Within ML-DFT (r2SCAN), a Ru3Co gate electrode on ZrO2 (remark: a learned potential made the glass; this method failed a lab check) is found to have a gate electrode EWF of 4.50 eV. a crystalline Zr gate electrode on HfSiO4 was studied in ML-DFT (r2SCAN) (remark: a learned potential made the glass; this method failed a lab check), where its gate electrode EWF equals 3.91 eV. Within ML-DFT (r2SCAN), a crystalline W3Ag gate electrode on ZrO2 (remark: a learned potential made the glass; this method failed a lab check) is found to have a gate electrode EWF of 3.95 eV. crystalline NbN on amorphous HfSiO4 was studied in ML-DFT (r2SCAN) (remark: a learned potential made the glass; this method failed a lab check), where its gate electrode EWF equals 3.91 eV. an AlPt gate electrode on Al2O3 was studied in ML-DFT (r2SCAN) (remark: a learned potential made the glass; this method failed a lab check), where its gate electrode EWF equals 4.29 eV. a Sr3Sn gate electrode on ZrO2 was studied in ML-DFT (r2SCAN) (remark: a learned potential made the glass; this method failed a lab check), where its gate electrode EWF equals 3.50 eV. largely disordered Pb3Ru on amorphous HfO2 was studied in ML-DFT (r2SCAN) (remark: a learned potential made the glass; this method failed a lab check), where its gate electrode EWF equals 4.14 eV. Within ML-DFT (r2SCAN), AlBe on amorphous Al2O3 with 4.5 O/nm² between them (remark: a learned potential made the glass; this method failed a lab check) is found to have a gate electrode EWF of 3.50 eV. a Bi3Ta gate electrode on Al2O3 was studied in ML-DFT (r2SCAN) (remark: a learned potential made the glass; this method failed a lab check), where its gate electrode EWF equals 4.40 eV. Within ML-DFT (r2SCAN), a Cd3Os gate electrode on ZrO2 (remark: a learned potential made the glass; this method failed a lab check) is found to have a gate electrode EWF of 3.87 eV. Within ML-DFT (r2SCAN), an AlNi gate electrode on SiO2 (remark: a learned potential made the glass; this method failed a lab check) is found to have a gate electrode EWF of 4.12 eV. Within ML-DFT (r2SCAN), crystalline Ir3Nb on amorphous Al2O3 (remark: a learned potential made the glass; this method failed a lab check) is found to have a gate electrode EWF of 4.87 eV.